Machine-learning estimates, not calculations

SrS2 (001) covered by Pt2Si (100) was studied in surrogate r2SCAN+rVV10 (remark: this method failed a lab check: work of separation), where its work of separation per unit area equals 1.9 J/m^2. Within surrogate r2SCAN+rVV10, Pm-3m HoTl(110) on Fm-3m Ni(110) is found to have a work of separation per unit area of 3.5 J/m^2.